Properties predicted by machine learning for materials that may not exist.

Crystal & Symmetry & Case & Theory & Work function [eV] \\
\hline
Rh$_2$MnSn (210) & Fm$\bar{3}$m, No. 225 & - & ML-r2SCAN & 4.24 \\
OMo$_3$ (151) & Cmmm, No. 65 & - & ML-r2SCAN & 4.17 \\
Ti3V2Sn3 & P63/mcm & (21-30) surface & ML-PBEsol & 4.54 \\
UAsSe (010) & Pmn2$_1$, No. 31 & - & ML-r2SCAN+D4 & 4.71 \\
Ag2IrGe & P63/mmc & (10-11) surface & ML-r2SCAN & 4.51 \\
ThCd$_6$ (11$\bar{2}$0) & R$\bar{3}$, No. 148 & - & ML-r2SCAN & 3.96 \\
MgNb$_2$N$_3$ (2$\bar{1}$$\bar{1}$1) & P$\bar{3}$1m, No. 162 & - & ML-r2SCAN & 3.09 \\
PtNi4 & Cmmm & (010) surface & ML-r2SCAN & 4.81 \\